ML-r²SCAN+rVV10 with HSE06 band edges predicts that the lithium fluoride (001)/osmium (0001) interface has an n-type SBH of 6.63 eV.

ML-r²SCAN+rVV10 gives a (301)-oriented Ca₂Ag₆P₅ surface [No. 139] a surface formation energy of 0.84 J/m2.

ML-DFT-r2SCAN gives a neutral V_O center in SrPb₂Zr₃O₁₁ [No. 201] (O-rich) a formation enthalpy of 2.12 eV.

ML-DFT-r2SCAN gives LiMnCrS₃ [No. 161] an electron band mass of 1.67 mₑ.

ML-DFT-r2SCAN gives amorphous Fe62Ta38 oxide (remark: a learned potential made the glass) a DC dielectric constant of 17.2.

ML-r²SCAN+rVV10 gives Ba₂Sr₃As₄ [No. 14] a heat of formation of -1.38 eV per atom.

ML-DFT-r2SCAN predicts that a (102)-oriented BaInO surface [No. 57] has a work function Φ of 2.54 eV.

an ML model of a dielectric-dependent hybrid + spin-orbit coupling predicts that β-AlGaO3/β-AlIn0.5Ga0.5O3 on β-Al1.25In0.5Ga0.25O3(010) (remark: this method failed a lab check) has a valence band offset ΔEv (positive if lower in β-AlIn₀.₅Ga₀.₅O₃) of 0.06 eV.